{"formula": "GdTaO4 (001) deposited on cubic SrHfO3 (110)", "xc": "ML-r²SCAN+rVV10 with HSE06 band edges", "remark": "4f levels left out", "VBO (GdTaO4 relative to SrHfO3) [eV]": -0.45}